These calculated values have been blurred a little, so none is exact

Within approximate HSE06, a complex of Ta in place of one Hf atom and an extra, interstitial O atom in HfZrO4 [Pc] (an ordered alloy) is found to have a distance of the -1/-2 level below the conduction band of 0.4 eV.
The F-on-O substitution as a nearest neighbour of C substituting for O in α-Al2O3 was studied in approximate HSE06, where its energy of the +3/+2 transition below the conduction band bottom equals 5.41 eV.
Within approximate HSE06, the B-on-Be substitution paired with a vacant Be site at nearest-neighbour distance in wurtzite BeO (remark: some electrons of B_Be–v_Be(-5) may be the host's own; B_Be–v_Be(-5) may not be converged) is found to have a depth of the -3/-5 level below the CBM of 0.43 eV.
Within approximate HSE06, C on O's site next to Mg on Hf's site in polar orthorhombic HfO2 [Pca21] is found to have a +4/+2 transition level relative to the CBM (downward) of 3.09 eV.
Within approximate HSE06, F substituting for O paired with a H interstitial in sinoite (Si2N2O) (remark: the host may rearrange around F_O–H_i(0)) is found to have a transition level below conduction band (0/-2) of 1.53 eV.